Machine-learning estimates for real and hypothetical materials

Calculations on Al1 Bi1 Pd4 Sc2 in #5 with ML-r2SCAN yield a formation energy of -0.83 eV/atom.
Calculations on a Ge4 Nb5(1 0 1) slab in #92 with ML-r2SCAN yield a surface energy of 1.52 J/m2.
Calculations on Ga1 Hg4 Rb8 Sn2 Te16 V1 in #111 with ML-r2SCAN+rVV10 yield an estimated band gap of 0.60 eV.
Calculations on P3 Se4 Si1 Y8 in #7 with ML-r2SCAN yield a bulk modulus of 82 GPa.
Calculations on a CoAl(110) coating on NiGe(210) with ML-r2SCAN+rVV10 (remark: this method failed a lab check) yield a work of separation of 2.77 J/m².
With ML-r2SCAN, we obtain for NK4LiSeO4 in Pna21 a formation energy of -1.28 eV/atom.
With ML-r2SCAN+U+rVV10, we obtain for Br9 Cs3 W2 in #194 a hole mass of 4.3 m_e.
With ML-r2SCAN, we obtain for Ge2 Lu2 O7 in #96 a mean electron effective mass of 0.43 m_e.
Calculations on the interface between TiSe and diamond(111) with ML-r2SCAN with HSE06 band edges (remark: this method failed a lab check) yield an electron barrier of 3.91 eV.
Calculations on Na1 O8 Os2 Rb3 in #149 with ML-r2SCAN yield a bulk modulus of 30.4 GPa.
With ML-r2SCAN+rVV10, we obtain for the (010) surface of FrCdScTe3 in Cmcm an ionization energy of 2.66 eV.
Calculations on Bi4 Pd1 Te3 in #160 with ML-r2SCAN+rVV10 yield a bulk modulus of 41.5 GPa.
Calculations on Hf2 O5 Sr1 in #62 with ML-r2SCANh yield a static dielectric constant of 13.1.
Calculations on Cs4 F7 O12 Sc1 Si4 in #2 with ML-HSE06 yield an electronic permittivity of 2.15.
Calculations on O6 Sc2 Te1 in #2 with ML-r2SCANh (remark: without LO-TO splitting) yield a highest zone-center phonon frequency of 793 cm-1.
Calculations on the (010) surface of Sc2S3 in C2/m (from the bulk band edges) with ML-HSE06 yield an ionization energy of 5.96 eV.